Machine-learning estimates, not calculations

Formula, Theory, Remark, Work of separation [J/m²]
Fm-3m Al(100) on Pca21 Bi2MoO6(100), ML-r²SCAN+rVV10, this method failed a lab check: work of separation, 1.04
monoclinic Pd₇Se₂ (001)/tetragonal AlGaAs₂ (100) [zincblende (110)] stack, ML-r²SCAN+rVV10, this method failed a lab check: work of separation, 2.03
Co2Si-type Ni₂Ge (101)/cubic Co₂MnSi (110) stack, ML-r²SCAN+rVV10, -, 3.65
β-Co (100)/face-centered cubic Pd (100) stack, ML-r²SCAN+rVV10, -, 3.94
P4/nmm AgLaOS(001) on P4/nmm PrOI(001), ML-r²SCAN+rVV10, -, 0.51
tetragonal La₂O₂Te (103)/tetragonal CuInSe₂ (110) stack, ML-r²SCAN+rVV10, -, 0.57
NaCl-type InTe (100)/hexagonal Mg (0001) stack, ML-r²SCAN+rVV10, -, 0.93
tetragonal TiAl (001)/rhombohedral KBrO₃ (11-20) stack, ML-r²SCAN+rVV10, this method failed a lab check: work of separation, 7.85
cubic CoAl (110)/orthorhombic CaB₂O₄ (001) stack, ML-r²SCAN+rVV10, this method failed a lab check: work of separation, 0.56
hexagonal TaSi₂ (10-10)/tetragonal MoSi₂ (001) stack, ML-r²SCAN+rVV10, -, 3.24
hexagonal NiAs (10-11)/B3 AlSb (110) stack, ML-r²SCAN+rVV10, this method failed a lab check: work of separation, 1.34
B2 NdHg (110)/hexagonal WC (10-10) stack, ML-r²SCAN+rVV10, -, 2.82
hexagonal C (0001)/orthorhombic NiSi (111) stack, ML-r²SCAN+rVV10, -, 0.73
NaCl-type InTe (110)/hexagonal AlB₂ (10-12) stack, ML-r²SCAN+rVV10, -, 1.08
tetragonal TiH₂ (101)/hexagonal SrPd₅ (11-21) stack, ML-r²SCAN+rVV10, -, 2.57
hexagonal Sc₅Ge₃ (10-10)/orthorhombic CaZrO₃ (001) stack, ML-r²SCAN+rVV10, this method failed a lab check: work of separation, 2.16
hexagonal TaSi₂ (0001)/CsCl-type VTc (110) stack, ML-r²SCAN+rVV10, -, 5.14
orthorhombic BiTaO₄ (010)/rhombohedral RbHoS₂ (10-14) stack, ML-r²SCAN+rVV10, -, 0.48
orthorhombic NiGe (001)/rhombohedral IrF₃ (10-14) stack, ML-r²SCAN+rVV10, this method failed a lab check: work of separation, 2.64
Pnma NiSi(111) on P63/mmc Zr(10-11), ML-r²SCAN+rVV10, -, 4.85
monoclinic SrBiO₃ (010)/cubic BaZrO₃ (110) stack, ML-r²SCAN+rVV10, -, 2.39
CsCl-type TiTc (110)/MgCu2-type NdPt₂ (110) stack, ML-r²SCAN+rVV10, -, 3.87
cubic SrTl (110)/trigonal Ti₂O (01-11) stack, ML-r²SCAN+rVV10, -, 1.6
P63/mmc Be(10-10) on I4/mcm TiSb2(110), ML-r²SCAN+rVV10, -, 2.11
tetragonal MoO₂ (100)/trigonal ZrTe₂ (0001) stack, ML-r²SCAN+rVV10, -, 0.24
P-421c Pd4S(100) on Pm-3m Ni3Si(110), ML-r²SCAN+rVV10, -, 4.11
L12-ordered CuAu₃ (100)/cubic AlP (100) stack, ML-r²SCAN+rVV10, this method failed a lab check: work of separation, 2.52
R-3m Pt3Te4(0001) on I4/m Ta4N5(001), ML-r²SCAN+rVV10, -, 1.19
Fd-3m LaRh2(100) on P4/mmm FeNi(001), ML-r²SCAN+rVV10, -, 3.53
rhombohedral Ba₂NF (01-12)/trigonal Nd₂O₂Se (0001) stack, ML-r²SCAN+rVV10, -, 0.47
α-Ti₃SiC₂ (0001)/orthorhombic Nb₂C (011) stack, ML-r²SCAN+rVV10, -, 3.47
orthorhombic Ni₂Si (100)/orthorhombic Ca₃SiO (100) stack, ML-r²SCAN+rVV10, this method failed a lab check: work of separation, 2.19